Estimates, from a fitted model

# ML-estimated elastic constant C33 [GPa]; ML-estimated melting temperature T_m [kelvins]; ML-estimated modulus of compression [gigapascals]
Ce$_{0.96}$La$_{0.04}$PdIn$_{5}$ = 120 1231 73
CrBi = 90 1151 58
tetragonal Cu$_{0.94}$Cr$_{0.06}$F$_{2}$ (space group P4$_{2}$/mnm) = 130 1056 78
Y$_{0.6}$Ti$_{0.4}$B$_{1.97}$ = 370 2699 193
CoC$_{6}$ = 310 1701 177
LiSi$_{6}$ = 140 1164 87
trigonal Cd$_{0.97}$Mn$_{0.03}$O$_{2}$H$_{2}$ (space group P$\bar{3}$m1) = 49 848 40.5
Be$_{13}$Pr$_{4}$ = 190 1682 81
PdCr$_{2}$Rb$_{3}$Cs$_{2}$Cl$_{15}$ = 24 651 12.5
Ca$_{3}$SbAlO$_{3}$ = 120 2004 75
hexagonal Ce$_{0.95}$Yb$_{0.05}$ (space group P6$_{3}$/mmc) = 49 794 20.4
Cr$_{2}$NaRb$_{3}$O$_{8}$ = 58 1061 30.7
Ir$_{5}$Y = 500 2434 244
Ir$_{6}$CoF$_{20}$ = 80 940 53
La2B = 90 1270 43.6
tetragonal BiHf$_{2}$ (space group I4/mmm) = 190 1995 100